Output of a DFT surrogate:

When Mg₃Te₂Se [#146] is calculated with ML-DFT (r2SCAN), the shear modulus is 14.4 GPa.
When the orthorhombic CuSe₂(010)/cubic C(111) interface is calculated with ML-r²SCAN+rVV10 with HSE06 band edges (remark: this method failed a lab check), the electron barrier is 3.81 eV.
We ran ML-r²SCAN with HSE06 band edges on RuB2 on H-terminated diamond(001) (remark: this method failed a lab check) and found that its electron barrier is 4.78 eV.
When LaScO3/Ba0.5Pb0.5Hf0.25Ti0.75O3 on NdScO3(001) is calculated with an ML model of a dielectric-dependent hybrid with spin–orbit coupling (remark: this method failed a lab check), the electron barrier from the first layer into the second is -2.85 eV.
We ran ML-r²SCAN+rVV10 with HSE06 band edges on the tetragonal Li₂CN₂(101)/rhombohedral GaGeTe(0001) interface and found that its valence offset (film less substrate) is -0.62 eV.
When dilute-limit Y incorporation in niobium metal (Nb) is calculated with ML-DFT (r2SCAN), the heat of solution from its element is 1.49 eV.
We ran ML-HSE06 with spin–orbit coupling on the interface of Ge with In₀.₃₁₂₅Al₀.₃₁₂₅Ga₀.₃₇₅As, pseudomorphic on GaAs(001) (remark: this method failed a lab check) and found that its electron barrier from the first layer into the second is 0.02 eV.
We ran ML-hybrid DFT (HSE06) on the Rb₂KAgF₆ (310) surface [#87] (from the bulk band edges) and found that its ionization potential is 8.31 eV.
We ran ML-DFT (r2SCAN) on Y21ZnSn9Pb6 [R3m] and found that its plasma frequency is 1.19 eV.
When Ag₂CuAuO₄ [#71] is calculated with ML-r²SCAN+rVV10, the bulk modulus is 111 GPa.
We ran an ML model of a dielectric-dependent hybrid with spin–orbit coupling on β-AlIn0.25Ga0.75O3/β-Ga2O3 on β-Al0.25Ga1.75O3(010) (remark: this method failed a lab check) and found that its electron barrier from the first layer into the second is -0.62 eV.
We ran ML-DFT (r2SCAN) on a dilute Mn solute in Sc [P63/mmc] and found that its heat of solution from its element is 0.29 eV.
When (C₄H₆O₆)(C₄H₄N₂) [#1] is calculated with ML-DFT (r2SCAN), the mean lattice thermal conductivity with one isotope of each element at 300 K by the Boltzmann equation in r2SCAN is 2.25 W/(m K).
When the K₂CrS₃ (111) surface [#15] (from the bulk band edges) is calculated with ML-hybrid DFT (HSE06), the ionization potential is 4.77 eV.
We ran ML-DFT (r2SCAN) on non-crystalline Zr₀.₅₄Si₀.₃₆B₀.₁ (remark: a learned potential made the glass) and found that its formation energy is -0.58 eV/atom.
When non-crystalline Mg₀.₃₃Si₀.₂₉Ti₀.₂₄Ta₀.₁₄O₁.₇₄ is calculated with an ML model of a learned potential, the density is 3.94 g/cm³.
When Ag₃In on a ZnO(0001) substrate is calculated with ML-r²SCAN with HSE06 band edges (remark: this method failed a lab check), the electron barrier is -0.16 eV.
When Sc5Zn4Sn5Ru6 [P2/c] is calculated with ML-DFT (r2SCAN), the shear modulus is 58 GPa.
We ran ML-r²SCAN with HSE06 band edges on Si on N's site in Mg3N2 [Ia-3] (remark: further charges may be stable) and found that its transition level above valence band (+1/0) is 1.61 eV.
We ran ML-r²SCAN with hybrid band edges on the La₀.₆Ta₀.₄O₁.₉/1L-WS₂ interface (remark: a learned potential made the glass; this method failed a lab check) and found that its electron barrier is 2.72 eV.
We ran ML-r²SCAN with HSE06 band edges on Rh₂P on an AlN(10-10) substrate (remark: this method failed a lab check) and found that its electron barrier is 2.65 eV.
When the (11-26) facet of tricalcium divanadate (Ca₃V₂O₈) [#166] is calculated with ML-r²SCAN+rVV10, the ionization potential is 6.80 eV.
When Cd₈HgTeSe₈ [#1] is calculated with ML-r²SCAN+rVV10, the formation energy is -0.64 eV per atom.
When the FeBe (01-12) surface [#166] is calculated with ML-DFT (r2SCAN), the adsorption energy of O by r2SCAN is -1.65 eV.